Approximate values from a learned model.

When the (1 0 0) face of CaZr(AsO4)2 in I-4m2 (from the bulk band edges) is calculated with ML-hybrid DFT (HSE06), the IP is 8.97 eV.
When the (0 0 1) face of thallium copper fluoride (Tl2CuF4) in Cmce (from the bulk band edges) is calculated with ML-hybrid DFT (HSE06), the IP is 6.75 eV.